A fitted model's guesses for real and hypothetical materials (not calculations).

We ran ML-r2SCAN+rVV10 on Mg2H8S4IBr3 (P-1, #2) and found that its conduction-band effective mass is 0.60 m0.
We ran ML-r2SCAN meta-GGA on CeMgAsO (P4/nmm) (at 300 K) and found that its monoisotopic lattice thermal conductivity is 6.7 W/mK.
We ran ML-r2SCAN with hybrid band edges on a film of a-Si0.8Sm0.2O1.9 on GaN (remark: a learned potential made the glass; this method failed a lab check; 4f levels left out) and found that its CBO (Si0.8Sm0.2O1.9 − GaN) is 3.50 eV.
When a Sc3Zn3N(110) slab (Fd-3m, #227) is calculated with ML-r2SCAN+rVV10, the surface energy γ is 1.89 J m⁻².
When Sc3Ge3AsIr4Rh (P4/mmm, #123) is calculated with ML-r2SCAN meta-GGA, the plasma energy is 3.56 eV.
When InGeBiS4 (Pnma, #62) is calculated with ML-HSE06 with spin-orbit coupling, the predicted band gap is 1.57 eV.
When Y4NiMn3O12 (P-1) is calculated with ML-r2SCAN meta-GGA, the bulk modulus B is 187 GPa.
When melt-quenched amorphous Ta2O5-Nb2O5-TiO2-La2O3 (13.2 mol% Nb2O5, 11.3 mol% TiO2 and 5.7 mol% La2O3, balance Ta2O5) is calculated with ML-r2SCAN+rVV10 (remark: a learned potential made the glass), the formation energy per atom (E_form) is -3.07 eV atom⁻¹.
We ran ML-r2SCAN+rVV10 on NaBaTbBr6 (P-31c, #163) and found that its valence-band hole effective mass is 4.0 m0.
We ran ML-r2SCAN+rVV10 on melt-quenched amorphous B0.21C0.56H0.23 (mass density 1.916 g cm⁻³) (remark: a learned potential made the glass) and found that its formation energy per atom (E_form) is 0.27 eV atom⁻¹.
When AgCd2Te2Br (Cmc21, #36) is calculated with ML-r2SCAN meta-GGA, the bulk modulus B is 36.5 GPa.
We ran ML-r2SCAN+rVV10 on La(001) on Sc2Si2O7(111) (thortveitite structure) (remark: this method failed a lab check) and found that its W_sep is 1.42 J m⁻².